# Estimates from a network trained on simulations for real and hypothetical materials

With ML-r²SCAN, we obtain for BaCs₂O₆P₂ in R3̄m a hole mass of 1.74 m_e.
Calculations on ordered LaScTe₀.₅S₃.₅ in Fddd with ML-r2SCAN+rVV10 yield a hole mass of 0.88 m_e.
Calculations on C₆H₁₂N₂Se₅S in P1̄ with ML-r2SCAN+rVV10 yield a hole mass of 3.8 m_e.
Calculations on ClH₆N₂Na in Ibam with ML-r2SCAN+rVV10 yield a hole mass of 4.1 m_e.